Neural-network predictions for real and hypothetical materials (not simulated directly):

We ran ML-r²SCAN on Y$_2$Mg$_4$Ga$_3$Sn$_3$ (space group Fmm2, no. 42) and found that its Drude plasma frequency is 3.89 eV.
We ran ML-r²SCAN on FeCo$_3$ (space group P4/mmm, no. 123) and found that its Drude plasma frequency is 7.31 eV.
When ordered BaMg$_{0.75}$Zn$_{0.25}$ (space group P4/mmm, no. 123) is calculated with ML-r²SCAN, the Drude plasma frequency is 3.42 eV.
When ScCoZn3 (space group P-1) is calculated with ML-r²SCAN, the Drude plasma frequency is 2.55 eV.